formula, space group, functional, hole effective mass m_h* in the (001) plane [mₑ]
Tl₆SnBr₈, "R3̄, rhombohedral", ML-r2SCAN+rVV10, 3.1
NaCe2NdMn8Se14, R-3c, ML-r2SCAN+rVV10, 4.8
SbCl₃F₂ (antimony trichloride difluoride), "I4̄, tetragonal", ML-r2SCAN+rVV10, 16.6
Ca5Sb2Se2, P4/mmm, ML-r2SCAN+rVV10, 0.38
Ag₅HoMo₄O₁₆, "I4₁/a, tetragonal", ML-r2SCAN, 7.5
Ca2HCl3, P-4m2, ML-r2SCAN+rVV10, 4.1
PbAl₄Sb₂O₁₂, "P4₂nm, tetragonal", ML-r2SCAN, 1.49
InF₃ (indium trifluoride), "R3̄c, rhombohedral", ML-r2SCAN, 5.8